Properties predicted by machine learning:

Q: What does ML-r²SCAN give for ZrHfSe3 (C2/m)?
A: The plasma frequency ωp is 3.47 eV.

Q: What does ML-r²SCAN give for Y3GaBa (P42/m)?
A: The plasma frequency ωp is 1.36 eV.

Task: estimate the ML-r²SCAN result for Mn6Ga2Be (P4/mmm).
Answer: plasma frequency ωp 3.50 eV

Task: estimate the ML-r²SCAN result for FeRh3 (P63/mmc).
Answer: plasma frequency ωp 3.85 eV

Q: What does ML-r²SCAN give for MgTiCoRh (F-43m)?
A: The plasma frequency ωp is 2.89 eV.

Task: estimate the ML-r²SCAN result for La4AuTe3 (Pm-3m).
Answer: plasma frequency ωp 2.85 eV

Task: estimate the ML-r²SCAN result for LuMn7Sn8Se22 (P4/mmm).
Answer: plasma frequency ωp 1.81 eV

Q: What does ML-r²SCAN give for Ni5AgSnTe (P-3m1)?
A: The plasma frequency ωp is 3.76 eV.